# Values estimated by a neural network for real and hypothetical materials

formula & space group & functional & result \\
\hline
Gd2Mg2O5 & Pnma & ML-r2SCAN & bulk modulus 132 GPa \\
AlSiGe$_2$Te$_2$Se(102) & Pm, no. 6 & ML-r2SCAN & valence band maximum below the vacuum level 5.00 eV \\